However they are worded, all statements below give machine-learned estimates of the named method's results, not calculations or measurements. Some random noise has been added.

System: an extra Pt atom between lattice sites at an interface site in the TiGe2/SiGe(001) stack (remark: an idealized interface); functional: estimated r2SCAN; interfacial segregation energy: -2.5 eV.
At the estimated r2SCAN level, the interface segregation energy (referenced to the dopant inside the semiconductor, negative if the best interface site attracts it) for a single Se atom replacing Si where Sb meets SiGe(110) (remark: an idealized interface) is -1.6 eV.
The predicted interfacial dopant segregation energy for the amorphous Ta0.6Si0.4O2.3/Si(001) heterointerface hosting Zn at an interstitial site (remark: an idealized interface; a learned potential made the glass), using estimated r2SCAN, is -1.15 eV.
As for the amorphous Lu2O3/Ge(001) heterointerface hosting the P_Ge substitutional defect (remark: an idealized interface; a learned potential made the glass), the dopant segregation energy with estimated r2SCAN comes out at -0.5 eV.
In this work, the segregation energy (energy change on moving the dopant from inside the semiconductor to its most stable interface site) for an extra Ni atom between lattice sites at the junction of Pt2Si and SiGe(110) (remark: an idealized interface) at the estimated r2SCAN level is -1.49 eV.
